README: all listed values are machine-learned estimates of what the stated method would give and should not be cited as calculations or measurements. Some random noise has been added.

Note that the ML-HSE06 defect-defect binding energy for the Cr_i defect in the first coordination shell of Ag substituting for Si in SiGe (remark: all defects neutral) is 2.02 eV.
The interfacial work of separation (both surfaces relaxed, impurity retained by the one that binds it more strongly) that ML-r2SCAN assigns to TiN(001) in contact with fluorite-type SrF2(110) across an interface containing 1/3 ML of P (remark: not checked against measurements) is 0.04 J/m².
For the neutral binding energy (referenced to the two isolated neutral defects, positive if pairing is favoured) for the Mg_Be substitutional defect immediately neighbouring Cr occupying one Be site in wurtzite BeO, the ML-HSE06 value is about 1.21 eV.
ML-HSE06 | an extra Fe atom between lattice sites next to a single Re atom replacing Zr in monoclinic ZrO2 | pair binding energy (energy of the isolated neutral defects minus that of the neutral pair) | about 4.3 eV
Applied to one Co atom in place of a host Al atom adjacent to P substituting for Al in zinc-blende AlAs (remark: all defects neutral), ML-HSE06 gives the pair binding energy as about 1.1 eV.
For reference, the ML-HSE06 complex binding energy (sum of the two neutral formation energies minus that of the neutral pair) for Li occupying one Ge site with substitutional As on the Ge site as its nearest neighbour in germanium is 1.9 eV.
The attachment energy (one extra neutral interstitial joining a neutral cluster, positive if bound) for one W atom in an interstitial position held at a single Te3V defect in silicon, according to ML-HSE06, is 1.2 eV.
With the ML-HSE06 functional, the neutral binding energy (referenced to the two isolated neutral defects, positive if pairing is favoured) for a single Ti interstitial and the Ca_Ce substitutional defect side by side in fluorite CeO2 works out to 3.8 eV.
Based on ML-HSE06, the interstitial trapping energy (energy before capture minus energy after, neutral charge states throughout) for a single Au interstitial attached to the B2V cluster in germanium is estimated at 4.9 eV.
With ML-HSE06, the interstitial detachment energy (cost of moving the added interstitial far from the cluster, all species neutral) for an interstitial Hf atom bound to a vacancy decorated with four P on adjacent substitutional sites in silicon is 2.07 eV.
The defect-pair binding energy that ML-HSE06 assigns to the nearest-neighbour configuration of an interstitial Cl atom and one P atom in place of a host O atom in rutile SnO2 (remark: all defects neutral) is about 2.3 eV.
In this work, the work of adhesion (energy per area to part the interface into relaxed surfaces, leaving the impurity where the energy is lower) for baddeleyite-type HfO2(-111) coated with Ta(110), with 1.4e15 Cl atoms per square centimetre at the boundary (remark: this method failed a lab check: a work of adhesion's change between two substrates) at the ML-r2SCAN+rVV10 level is 0.8 J/m².
The ML-r2SCAN+rVV10 functional places the work of separation for Sb(0001)/NiSi(111) (MnP structure) with H at a coverage of 1.43 ML between film and substrate (remark: this method has passed no lab check, and failed one on pairs that react) at about 0.67 J/m2.
As for zinc-blende BAs with Fe substituting for B sitting right next to the Se_As substitutional defect, the pairing energy (isolated neutral defects minus neutral pair, positive if bound) with ML-HSE06 comes out at about 0.94 eV.
